crystal; symmetry; system; method; result
Ca3Cu4Si4; I-43m; neutral point defect V_Si, Si-rich; ML-r²SCAN; change in net magnetisation -0.01 Bohr magnetons
K2Y4Cu4Re9; Pm; -; ML-r2SCAN+rVV10; mean atomic volume 20.2 Å^3/atom
Fe3RhSn5; P-42m; -; ML-r²SCAN; absorption cross section per unit volume of a small sphere in water from 700 to 1350 nm 4.29 μm²/μm³
(210)-oriented Be4As2Te surface; P4_2/nmc; from the bulk band edges; ML-HSE06; conduction band minimum below the vacuum level 3.61 eV
Cu9Si; P4/mmm; -; ML-r²SCAN; mass per unit volume 8.58 g cm⁻³
CsPO2F2; Pnma; -; ML-r2SCAN + SOC; spin splitting of the conduction band 0.0 meV
NiIr2Zn; R3m; -; ML-r²SCAN; interband contribution to ε2 at 5 eV 6.67
Sn4CuIr3; R-3m; -; ML-r²SCAN; sound velocity vT (shear mode) 1.92 km/s
AgCNH2S2; I-42d; -; ML-r²SCAN; r2SCAN Eg w/o SOC 2.29 eV
Rh2SeSCl2; Cm; -; ML-r2SCAN+rVV10 shifted to the HSE06 gap; refractive index extrapolated to infinite wavelength 2.91
Mn14ScBi; P-6m2; -; ML-r²SCAN; CIELAB lightness L* 74.4
Sr2Y3Au2; C2/m; -; ML-r²SCAN; C66 20.1 GPa